Machine-learning estimates, not calculations

Crystal, Functional, Remark, Work of separation [J/m²]
Cu2ZnGeTe4(100) on a cubic CdS(110) substrate, ML-estimated r²SCAN+rVV10, -, 0.46
P4/mmm MnIr(110) on Immm RbO(001), ML-estimated r²SCAN+rVV10, this method failed a lab check: work of separation, 0.42
triclinic HfZrO4(001) [baddeleyite (001)] on a CaO(100) substrate, ML-estimated r²SCAN+rVV10, -, 1.3
La(001) on Ti-ended Ti3AlC2(0001) (312 MAX structure), ML-estimated r²SCAN+rVV10, "this method has passed no lab check, and failed one on pairs that react", 2.44
trigonal GeO2(10-10) on a Ca2SnO4(010) substrate, ML-estimated r²SCAN+rVV10, -, 2.62
Nb(110) on an InGaP2(112) [zincblende (110)] substrate, ML-estimated r²SCAN+rVV10, this method failed a lab check: work of separation, 2.79
P4/mmm TiAl(001) on Fm-3m La(100), ML-estimated r²SCAN+rVV10, -, 2.51
Ni(001) coating on B-terminated aluminium diboride-structured TiB2(0001), ML-estimated r²SCAN+rVV10, "this method has passed no lab check, and failed one on pairs that react", 5.67
Y3TaO7(100) on a SrN2O6(110) substrate, ML-estimated r²SCAN+rVV10, -, 1.02
ScRh3(110) on a MgAg(111) substrate, ML-estimated r²SCAN+rVV10, -, 3.4
ScPt3(111) on a PdCoO2(01-15) substrate, ML-estimated r²SCAN+rVV10, -, 2.72
P-6m2 WN(0001) on P63/mmc Mg(10-11), ML-estimated r²SCAN+rVV10, -, 3.99
TaGe2(0001) on a Li2O(111) substrate, ML-estimated r²SCAN+rVV10, this method failed a lab check: work of separation, 0.98
Cs2PtC2(10-10) on an AlGa3N4(010) [wurtzite (11-20)] substrate, ML-estimated r²SCAN+rVV10, -, 0.52
PtSb(10-10) on a Mo3Si(110) substrate, ML-estimated r²SCAN+rVV10, -, 3.3
Zr(0001) coating on Nb-terminated aluminium diboride-structured NbB2(0001), ML-estimated r²SCAN+rVV10, "this method has passed no lab check, and failed one on pairs that react", 4.58
Nb(110) coating on FeSi-structured RhSi(001), ML-estimated r²SCAN+rVV10, "this method has passed no lab check, and failed one on pairs that react", 3.86
NbAs(001) on a CaZn2P2(0001) substrate, ML-estimated r²SCAN+rVV10, this method failed a lab check: work of separation, 2.96
Pt3Te4(0001) on a PtSn(10-10) substrate, ML-estimated r²SCAN+rVV10, -, 0.74
Cu(111) coating on X1 oxyorthosilicate-structured La2SiO5(−101), ML-estimated r²SCAN+rVV10, this method failed a lab check: a work of adhesion's change between two substrates, 0.88
Fe3Si(110) on a NdPdBi(110) substrate, ML-estimated r²SCAN+rVV10, this method failed a lab check: work of separation, 2.35
Cu3Au(111) on MgF2(100) (rutile structure), ML-estimated r²SCAN+rVV10, this method failed a lab check: a work of adhesion's change between two substrates, 0.42
Ni5Ge3(110) on a Fe(110) substrate, ML-estimated r²SCAN+rVV10, -, 3.54
P63/mmc Tb(0001) on Fddd RuAl2(001), ML-estimated r²SCAN+rVV10, this method failed a lab check: work of separation, 3.08
TiIr3(100) on a Ru2Si(001) substrate, ML-estimated r²SCAN+rVV10, -, 4.86
Ca(110) on a FeSe2(101) substrate, ML-estimated r²SCAN+rVV10, this method failed a lab check: work of separation, 2.35
AuSn4(010) on a Nb2GaC(0001) substrate, ML-estimated r²SCAN+rVV10, -, 3.29
In6S7(001) on an AgAlTe2(110) substrate, ML-estimated r²SCAN+rVV10, -, 0.43
CuInS2(101) on a tetragonal GeO2(110) substrate, ML-estimated r²SCAN+rVV10, -, 1
MnPt(110) on a TaTe2(20-1) substrate, ML-estimated r²SCAN+rVV10, -, 1.34
bcc W(110) on a LaYO3(100) substrate, ML-estimated r²SCAN+rVV10, this method failed a lab check: work of separation, 1.92
Pa-3 MgSe2(100) on P4/nmm BaHCl(001), ML-estimated r²SCAN+rVV10, -, 0.54